Surrogate-model predictions for possibly hypothetical materials (not calculations)

## CoAl (110)/Ga2O3 (100) (β-gallia type)
ML-r²SCAN+rVV10 with HSE06 band edges results
Schottky barrier to the conduction band: 0.31 eV